Machine-learning estimates, not calculations

Formula & Space group & Case & Functional & Neutral complex dissociation energy [eV] \\
\hline
wurtzite GaN & P63mc & one C atom in an interstitial position and an interstitial Ga atom side by side & ML-HSE06 & 2.78 \\